V₂Ge₂Fe in P6₃/mmc, hexagonal, neutral germanium monovacancy (v_Ge)
functional: ML-r2SCAN
vacancy-induced Δμ_tot: 0.246 μB

Sc₃SnSe₂ in Fddd, orthorhombic, neutral selenium monovacancy (VSe)
functional: ML-r2SCAN
vacancy-induced Δμ_tot: 0.003 μB

NaTeAu₃I₁₀ in C2, monoclinic, neutral iodine monovacancy (VI)
functional: ML-r2SCAN+rVV10
vacancy-induced Δμ_tot: 0.995 μB

Cs₈PdI₆ in Fm3̄m, cubic, neutral iodine monovacancy (VI)
functional: ML-r2SCAN+rVV10
vacancy-induced Δμ_tot: 1.018 μB

Ru₅FeRh₂ in Amm2, orthorhombic, neutral iron monovacancy (VFe)
functional: ML-r2SCAN
vacancy-induced Δμ_tot: 2.013 μB

Ca₂Ge₃O₈ in P4₃32, cubic, neutral oxygen monovacancy (VO)
functional: ML-r2SCAN
vacancy-induced Δμ_tot: -0.002 μB

Ba₃CaSn₄O₁₂ in Pmmm, orthorhombic, neutral oxygen monovacancy (VO)
functional: ML-r2SCAN
vacancy-induced Δμ_tot: -0.001 μB

RbMgCd₂InTeS₄ in C222₁, orthorhombic, neutral rubidium monovacancy (VRb)
functional: ML-r2SCAN+rVV10
vacancy-induced Δμ_tot: 0.015 μB

Cu₂HgIn₂Te₅ in Cm, monoclinic, neutral copper monovacancy (VCu)
functional: ML-r2SCAN
vacancy-induced Δμ_tot: 0.000 μB

CsFeTi2O6 in P2/m, neutral O vacancy
functional: ML-r2SCAN+U
vacancy-induced Δμ_tot: 0.016 μB

Fe₆CoRh in P1, triclinic, neutral iron monovacancy (VFe)
functional: ML-r2SCAN
vacancy-induced Δμ_tot: -2.312 μB

FeAlTiO5 in C2/m, neutral O vacancy
functional: ML-r2SCAN+U
vacancy-induced Δμ_tot: 0.010 μB

Ni7SbO8(PO4) in Imma, neutral O vacancy
functional: ML-r2SCAN+U
vacancy-induced Δμ_tot: 0.001 μB

ThVC₂ in R3̄m, rhombohedral, neutral carbon monovacancy (v_C)
functional: ML-r2SCAN
vacancy-induced Δμ_tot: 0.034 μB

Al₂SiS in I4̄2d, tetragonal, neutral sulfur monovacancy (VS)
functional: ML-r2SCAN+rVV10
vacancy-induced Δμ_tot: -0.001 μB

Rb₃InRu₂N₄ in P4₂/mnm, tetragonal, neutral indium monovacancy (VIn)
functional: ML-r2SCAN
vacancy-induced Δμ_tot: 0.253 μB